Learned estimates of DFT results for materials that may not exist (not simulated directly).

[ML-r2SCAN and r2SCAN+rVV10] VSnGe₇S₉ (Fddd, no. 70): static permittivity = 44.3
[ML-RPBE] La₂IrZn₅(151) (Cmcm, no. 63): adsorption energy of C by RPBE = 2.37 eV
[ML-r2SCAN with HSE06 band edges] K₄Cu₆O₅ (P6̄2c, no. 190), missing O atom, at the defect's most favorable μ limit (remark: further charges may be stable): formation energy with Fermi level in mid gap = 1.82 eV
[ML-r2SCAN+rVV10] ZnAl₂Se₄ (Fd3̄m, no. 227), Al–Se exchange defect, charge: 0: energy to exchange two nearby atoms = 6.88 eV
[ML-DFT (r2SCAN)] BaZnAs2O5 (Cm): electronic permittivity by r2SCAN = 3.45
[ML-DFT (r2SCAN)] Ti8Mn3Ga12Ge (Cm): shear modulus = 73 GPa
[ML-r2SCAN with HSE06 band edges] Cu2CdGeTe2S2 (C2), F on Te's site, in the growth that favours it most (remark: further charges may be stable): formation energy with Fermi level in mid gap = 1.34 eV
[ML-DFT (r2SCAN)] Rb₃AgO(211) (Pm3̄m, no. 221): surface energy = 0.21 J/m2
[ML-DFT (r2SCAN)] Ti₆Se (C2/c, no. 15), neutral missing Se atom, in the selenium-rich limit: defect formation energy = 4.22 eV
[ML-r2SCAN+U] LaMoO₃ (R3̄, no. 148), 300 K: isotopically pure lattice thermal conductivity = 5.1 W/(m K)
[ML-DFT (r2SCAN)] CaY3Cu2Si2Pt3 (P4/nmm), Cu and Si on each other's sites, charge: 0: energy to exchange two nearby atoms = 0.91 eV
[ML-r2SCAN+U] NiGaF₅ (C2, no. 5): mean electron mass = 5.5 m_e
[ML-r2SCAN+rVV10 with HSE06 band edges] platinum(111)/magnesium metavanadate (001) interface (remark: this method failed a lab check): electron barrier = 1.11 eV
[ML-hybrid DFT (HSE06)] LiGdP2S6 (P-1), S on Gd's site (remark: further charges may be stable): transition level above valence band (0/-1) = 1.26 eV
[an ML model of the study of adsorption in HSE06+D4 (starting from r2SCAN's structures)] W₂Co₃Si Laves phase(112̄2): adsorption energy of CO by HSE06+D4 = -2.69 eV
[ML-DFT (r2SCAN)] NaMn₁₆Ag₇Se₃₂(011̄1) (P3̄m1, no. 164): work function = 5.25 eV
[ML-DFT (r2SCAN)] Zr in Al at 850 K: free energy of segregation to grain boundaries = -0.42 eV
[ML-r2SCAN+rVV10 with HSE06 band edges] monolayer phosphorene on VN(100) (remark: this method failed a lab check): electron barrier = 0.21 eV
[ML-DFT (PBEsol)] Nb₂Ni₂Zn (P4/mbm, no. 127): shear modulus = 81 GPa
[ML-DFT (r2SCAN)] NaNd₂Se₃(103) (Immm, no. 71): surface energy = 0.48 J/m2
[ML-r2SCAN+rVV10] Nb₂AlC(0001) deposited on lead metaantimonate (101̄2) (remark: this method failed a lab check): work of separation = 4.14 J/m²
[ML-DFT (r2SCAN)] Li3AuS2 (R-3c): hole mass = 0.95 m_e
[ML-DFT (r2SCAN)] Mg₂B(101̄4) (R3̄m, no. 166): work function = 3.64 eV
[ML-DFT (r2SCAN)] CuAl3Se5 (P1), at 300 K: isotopically pure lattice thermal conductivity = 5.4 W/(m K)